ML-DFT (r2SCAN) gives a-B0.5Si0.38Ge0.12OxNy (N/(N+O) = 0.33) (remark: a learned potential made the glass) a static dielectric constant of 4.77.